Machine-learning estimates, not calculations

ML-estimated r2SCAN+rVV10 run on TaN(10-10) [P-6m2]/LaCd(111) finished: separation work = 2.06 J/m2
ML-estimated r2SCAN+rVV10 run on AgAlO2(10-10)/CaSe(100) finished: separation work = 0.5 J/m2
ML-estimated r2SCAN+rVV10 run on Pt(111)/Zr5Al3C(0001) finished: separation work = 5.04 J/m2
ML-estimated r2SCAN+rVV10 run on YPt3(100)/HfRu(111) finished: separation work = 5.06 J/m2
ML-estimated r2SCAN+rVV10 run on TiGe2(111)/TaC(100) finished: separation work = 1.48 J/m2
ML-estimated r2SCAN+rVV10 run on GaAs(110)/Al5C3N(0001) finished: separation work = 0.42 J/m2
ML-estimated r2SCAN+rVV10 run on F-43m ZnTe(111)A on P21/c Ba2Bi2O5(10-1) finished: separation work = 0.65 J/m2
ML-estimated r2SCAN+rVV10 run on HfSi2(001)/LaCu2(0001) finished: separation work = 2.98 J/m2
ML-estimated r2SCAN+rVV10 run on HoTl(110)/La2Zr2O7(110) (remark: this method failed a lab check: work of separation) finished: separation work = 1.2 J/m2
ML-estimated r2SCAN+rVV10 run on Na(100)/SrSi6N8(100) (remark: this method failed a lab check: work of separation) finished: separation work = 1.46 J/m2
ML-estimated r2SCAN+rVV10 run on Mo3Ge(111)/CaI2(0001) (remark: this method failed a lab check: work of separation) finished: separation work = 0.49 J/m2
ML-estimated r2SCAN+rVV10 run on GdScO3(001)/Na2S5(110) finished: separation work = 1.1 J/m2
ML-estimated r2SCAN+rVV10 run on film of Li(110) on N-terminated MoN(11−20) (δ-MoN type) (remark: this method has passed no lab check, and failed one on pairs that react) finished: ideal work of separation (W_sep) = 2.29 J/m2
ML-estimated r2SCAN+rVV10 run on Ac(111)/FeCo(110) finished: separation work = 2.9 J/m2
ML-estimated r2SCAN+rVV10 run on Cmcm LaRh(001) on P63/mmc WS2(0001) (remark: this method failed a lab check: work of separation) finished: separation work = 1.13 J/m2
ML-estimated r2SCAN+rVV10 run on AgLaOS(001)/TaRuSb(100) finished: separation work = 2.03 J/m2